{"formula": "glassy In0.66Si0.22Sn0.09Hf0.03Ox", "xc": "ML-r2SCAN+rVV10", "remark": "a learned potential made the glass", "formation energy relative to the pure elements [eV/atom]": -2.13}